Au2InBi (No. 6) was studied in ML-DFT-r2SCAN, where its ωp equals 7.03 eV.

Within ML-r2SCAN+rVV10, Ti4V4Re2O25 (P-1) is found to have a modulus of rigidity (G) of 31.3 GPa.

The (110) surface of LiZr4Mo3N8 (I4/mmm) was studied in ML-DFT-r2SCAN, where its surface formation energy equals 1.43 J m-2.

Within ML-DFT-r2SCAN, NdSc3Al10Ga18B4 (No. 164) is found to have a B0 of 86 GPa.

Ba3GdU2Br17 (No. 4) was studied in ML-r2SCAN+rVV10, where its E_f equals -2.09 eV per atom.

Within ML-r2SCAN with HSE06 band edges, a fluorine-for-oxygen substitution in SrCaW2O8 (No. 82) (remark: further charges may be stable) is found to have a (+/0) charge transition level above the VBM of 4.12 eV.

Mn on Cd's site in Mg4CdS5 (I-4m2) (in the growth that favours it most) was studied in ML-r2SCAN with HSE06 band edges (remark: further charges may be stable), where its E_form (EF at midgap) equals -0.13 eV.

Within ML-DFT-HSE06, LiBa4B3N6 (No. 229) is found to have an estimated energy band gap of 3.19 eV.

Within ML-r2SCAN+rVV10 with HSE06 band edges, tetragonal ThOTe(001) contacted by MAX-phase Ti2AlN(10-10) (remark: this method failed a lab check) is found to have an n-type SBH of -0.32 eV.

the Ir(111)–W-terminated W2B(001) interface was studied in ML-r2SCAN+rVV10 (remark: this method failed a lab check), where its work of interfacial separation per unit area equals 6.35 J m-2.

Within ML-r2SCAN+rVV10, non-crystalline germanium-silicon-tellurium-selenium (7 at.% Ge, 9 at.% Si, 23 at.% Te and 61 at.% Se) (remark: a learned potential made the glass) is found to have an energy of formation of -0.12 eV per atom.

Within ML-DFT-r2SCAN, CrCo3Ir12 (No. 123) is found to have an estimated energy band gap of 0.00 eV.

In6NiAg2 (P42/mnm) was studied in ML-DFT-r2SCAN, where its ωp equals 5.77 eV.

YCa15 (No. 123) was studied in ML-DFT-r2SCAN, where its ωp equals 2.97 eV.

bilayer TaTe2I2 was studied in ML-r2SCAN+rVV10 (remark: this method failed a lab check), where its separation work equals 0.243 J m-2.

In0.3125Ga0.6875As0.6875P0.3125/Al0.25Ga0.75As0.9375P0.0625 on GaAs(001) was studied in ML-HSE06+SOC (remark: this method failed a lab check), where its valence band discontinuity ΔEv (positive if higher in the first layer) equals 0.12 eV.

Within ML-r2SCAN with hybrid band edges, amorphous Hf0.6Ti0.4O1.45N0.36 on GaN (remark: a learned potential made the glass; this method failed a lab check) is found to have a conduction band discontinuity ΔEc (positive if higher in the insulator) of 0.68 eV.

Within ML-r2SCAN+rVV10, KRb3Cu4H16O16 (No. 15) is found to have an electron band mass of 17.7 m_e.

Within ML-r2SCAN+rVV10, K3AgTe2 (R-3c) is found to have an electron band mass of 0.36 m_e.

The (30-31) face of Mn3In (No. 194) was studied in ML-DFT-r2SCAN, where its surface formation energy equals 1.21 J m-2.

Ti2RhC (No. 166) was studied in ML-DFT-r2SCAN, where its E_f equals -0.82 eV per atom.

Within ML-DFT-r2SCAN, the (310) surface of Rb2Po5 (C2/m) is found to have a surface formation energy of 0.17 J m-2.

Within ML-r2SCAN+rVV10, hexagonal MoSe2(0001) on top of cubic BaNbO3(100) (remark: this method failed a lab check) is found to have an interface separation energy of 0.95 J m-2.

Within ML-r2SCAN+rVV10, C11H8F7N2O3PS (No. 7) is found to have an estimated energy band gap of 3.74 eV.

The (001) face of TbIn3Ni4Te3As3 (No. 11) was studied in ML-DFT-r2SCAN, where its vacuum work function equals 4.67 eV.

The silicon self-interstitial in SrTa2Si4O14 (No. 35) was studied in ML-r2SCAN with HSE06 band edges (remark: further charges may be stable), where its (+/0) charge transition level above the VBM equals 4.83 eV.

Within ML-DFT-r2SCAN, YFeSn (No. 189) is found to have an E_f of -0.36 eV per atom.

MnHf7Se16 (P21/m) was studied in ML-r2SCAN+rVV10, where its B0 equals 34.5 GPa.

Within ML-r2SCAN+rVV10, Fm-3m Na2Te(110) on Fm-3m ThO2(111), fit 3 (remark: this method failed a lab check) is found to have an interface separation energy of 0.48 J m-2.

amorphous Al2O3 with a Mg3Sr overlayer, interfacial oxygen 7 nm⁻² was studied in ML-DFT-r2SCAN (remark: a learned potential made the glass; this method failed a lab check), where its gate electrode EWF equals 3.20 eV.

Within ML-DFT-r2SCAN, YRh36Sn23 (No. 146) is found to have an ωp of 1.74 eV.

Within ML-r2SCAN+rVV10 with HSE06 band edges, a carbon-for-arsenic substitution in InAsS3 (No. 62) (growth conditions giving the lowest defect formation energy) (remark: further charges may be stable) is found to have an E_form (EF at midgap) of 2.01 eV.